Machine-learning estimates, not calculations

TaNi2(112) deposited on HgCdTe2(001) [zincblende (100)] by ML-r2SCAN+rVV10 (remark: this method failed a lab check: work of separation) → work of separation W_sep 1.9 J/m2